Rough figures, taken from calculations and perturbed at random.

For reference, the approximate HSE06+SOC VBO (first layer − the second layer) for the cadmium telluride–CdSeTe (Te fraction 0.625) heterointerface grown on CdTe(001) is about 0.09 eV.
We consider the GaAsSb (Sb fraction 0.6875)–InAlAs (In fraction 0.875) heterointerface grown on InP(001), for which the approximate HSE06+SOC VBO (first layer − the second layer) is 0.8 eV.
The approximate dielectric-dependent hybrid+SOC prediction for the VBO (first layer − the second layer) of the Ba0.5Sr0.5Sn0.5Ti0.5O3–potassium tantalate heterointerface grown on KTaO3(001) is 0.03 eV.
Approximate HSE06+SOC puts the VBO (first layer − the second layer) for Al0.75Ga0.25Sb/InAs0.5625Sb0.4375 on GaSb(001) (remark: a layer has next to no gap) at 0.1 eV.
Turning to the LaAl0.25Lu0.75O3–KTa0.5Nb0.5O3 heterointerface grown on BaTiO3(001), the approximate dielectric-dependent hybrid+SOC VBO (first layer − the second layer) amounts to 0.3 eV.
The approximate HSE06+SOC value of the VBO (first layer − the second layer) for the indium phosphide–InGaAs (In fraction 0.1875) heterointerface grown on InP(001) is -0.51 eV.
When the HgMgS (Hg fraction 0.3125)–CdMgS (Cd fraction 0.125) heterointerface grown on GaAs(001) is treated with approximate HSE06+SOC, the VBO (first layer − the second layer) is about 0.69 eV.
Method: approximate HSE06+SOC; property: VBO (first layer − the second layer); structure: Al0.25Ga0.75Sb/AlSb on AlSb(001); value: about 0.40 eV.
With exchange and correlation described by approximate HSE06+SOC, the VBO (first layer − the second layer) for the HgCdTe (Hg fraction 0.125)–cadmium telluride heterointerface grown on CdTe(110) is 0.05 eV.
If you need the VBO (first layer − the second layer) for the β-AlIn0.25Ga0.75O3–β-Ga2O3 heterointerface grown on β-Al0.25Ga1.75O3(−201) (remark: this method failed a lab check: barrier for holes), approximate dielectric-dependent hybrid+SOC gives about 0.00 eV.
For AlAs0.8125P0.1875/GaAs0.875P0.125 on GaAs(001), the approximate HSE06+SOC VBO (first layer − the second layer) is about -0.65 eV.
If you need the VBO (first layer − the second layer) for the In0.0625Al0.5Ga0.4375As0.1875Sb0.8125–gallium antimonide heterointerface grown on InAs0.8125P0.1875(001), approximate HSE06+SOC gives about -0.23 eV.
With exchange and correlation described by approximate HSE06+SOC, the VBO (first layer − the second layer) for the AlGaP (Al fraction 0.75)–AlGaP (Al fraction 0.5625) heterointerface grown on GaP(001) is about -0.26 eV.
The approximate HSE06+SOC functional places the VBO (first layer − the second layer) for the Al0.9375Ga0.0625P0.0625Sb0.9375–MgS0.4375Se0.0625Te0.5 heterointerface grown on AlSb(110) at about 1.56 eV.
System: the InAlSb (In fraction 0.1875)–aluminum antimonide heterointerface grown on In0.3125Al0.6875Sb(001); functional: approximate HSE06+SOC; VBO (first layer − the second layer): -0.18 eV.
The VBO (first layer − the second layer) obtained with approximate HSE06+SOC for the SiGe (Ge fraction 0.25)–silicon heterointerface grown on Si0.75Ge0.25(001) is 0.09 eV.
What does approximate HSE06+SOC give for the VBO (first layer − the second layer) of the Hg0.3125Zn0.5625Cd0.125S–Al0.25Ga0.75As0.4375P0.5Sb0.0625 heterointerface grown on Ge(110)? -1.0 eV.
